About these data: all values are estimated by a machine-learned model of the named method and are neither calculated nor measured. Some random noise has been added.

The estimated r2SCAN functional places the solute segregation energy (energy with the dopant at its preferred interface site less that with it in the semiconductor) for interstitial Mn at the interface of Pt2Si on SiGe(001) (remark: an idealized interface) at about -0.2 eV.
In this work, the bulk-to-interface transfer energy (dopant energy at the best interface site minus that in the semiconductor) for Mg occupying one Ge site located at the Ge(110)/Cu boundary (remark: an idealized interface) at the estimated r2SCAN level is -1.7 eV.
Estimated interface segregation energy (lowest-energy interface site minus semiconductor bulk site) for the Sc_i defect at the interface of Sc3Si5 (AlB2 type with ordered vacancies) on Si(001) (remark: an idealized interface) (estimated r2SCAN): -1.1 eV.
The estimated r2SCAN prediction for the segregation energy (energy change on moving the dopant from inside the semiconductor to its most stable interface site) of an interface between TiAl (L10) and SiGe(001) containing a single Zn atom replacing Si (remark: an idealized interface) is -1.5 eV.
If you need the best-site segregation energy (interface minus semiconductor interior) for the Li interstitial in the interfacial region of FeGe/Ge(001) (remark: an idealized interface), estimated r2SCAN gives -0.9 eV.
